formula	method	remark	density [g/cm³]
amorphous Nb83As17 oxide	ML-r2SCAN+rVV10	a learned potential made the glass	4.10
amorphous Hf35La31Zr22Ta12 oxide	ML-r2SCAN+rVV10	a learned potential made the glass	7.39
amorphous La0.51Al0.32Y0.17OxNy (N/(N+O) = 0.45)	ML-r2SCAN+rVV10	a learned potential made the glass	5.33
amorphous Al0.57Mg0.43O1.285	ML-r2SCAN+rVV10	a learned potential made the glass	3.02
amorphous As12Se36Te52	ML-r2SCAN+rVV10	a learned potential made the glass	5.19
amorphous Y0.61Ti0.39O1.695	ML-r2SCAN+rVV10	a learned potential made the glass	4.76
amorphous Al75Co10Hf8Si7 oxide	ML-r2SCAN+rVV10	a learned potential made the glass	4.01
amorphous Y0.72Al0.28O1.5	ML-r2SCAN+rVV10	a learned potential made the glass	4.68
amorphous Ta70Ba19La11 oxide	ML-r2SCAN+rVV10	a learned potential made the glass	7.18
amorphous In0.68Ga0.18Ge0.14O1.57	ML-r2SCAN+rVV10	a learned potential made the glass	6.31
amorphous Sb11Se81Ta8	ML-r2SCAN+rVV10	a learned potential made the glass	4.87
amorphous Na0.7P0.21Zr0.09O1.055	ML-r2SCAN+rVV10	a learned potential made the glass	3.03
amorphous Si0.66W0.34O2.34	ML-r2SCAN+rVV10	a learned potential made the glass	3.57
B28Lu10Si6W56 glass	ML-DFT-r2SCAN	a learned potential made the glass	14.71
amorphous As63S37	ML-r2SCAN+rVV10	a learned potential made the glass	3.71
amorphous Si0.87Zr0.13OxNy (N/(N+O) = 0.81)	ML-r2SCAN+rVV10	a learned potential made the glass	3.34
amorphous As15Ge43Se35Te7	ML-r2SCAN+rVV10	a learned potential made the glass	4.86
amorphous Ge14Se68Te18	ML-r2SCAN+rVV10	a learned potential made the glass	4.53
Co69Li17W14 glass	ML-DFT-r2SCAN	a learned potential made the glass	9.31
amorphous As27Ge48Sn10Te15	ML-r2SCAN+rVV10	a learned potential made the glass	5.47
amorphous Zr0.45Si0.45Nb0.1O2.05	ML-r2SCAN+rVV10	a learned potential made the glass	3.86
amorphous Ge42S27Te31	ML-r2SCAN+rVV10	a learned potential made the glass	4.53
amorphous Al49Ge31Se20	ML-r2SCAN+rVV10	a learned potential made the glass	4.05
amorphous Ge31S26Se43	ML-r2SCAN+rVV10	a learned potential made the glass	3.57